Calculated results with some random noise added

A nearest-neighbor Sr_Hf–Hᵢ pair in monoclinic HfO₂ was studied in approximate HSE06, where its charge-state transition level (1−/3−) under the CBM equals 1.07 eV.